At the ML-HSE06 level, K(O2)2 in Cmce, #64 shows an estimated band gap of 1.48 eV.

According to ML-r2SCAN, the (10-13) facet of MgAu2Ga2 in P63/mmc, #194 has a surface energy of 0.88 J/m2.

According to ML-r2SCAN, Li2PbS2 in C2/c, #15 has an electronic permittivity by r2SCAN of 6.20.

At the ML-HSE06 level, C16H10I2O2 in C2/c shows an estimated band gap of 3.49 eV.

According to ML-r2SCAN, Co3W9C10 in C2/m, #12 has a plasma energy in r2SCAN of 2.42 eV.

According to ML-r2SCAN, Rb4OI2 in I4/mmm, #139 has an electronic permittivity by r2SCAN of 2.81.

According to ML-r2SCAN, RbCa2Y3In2Te8 in C2/m, #12 has a hole mass of 0.43 m_e.

At the ML-G0W0 with spin-orbit coupling level, BaCdSiTe4 in I222, #23 shows an estimated band gap of 1.72 eV.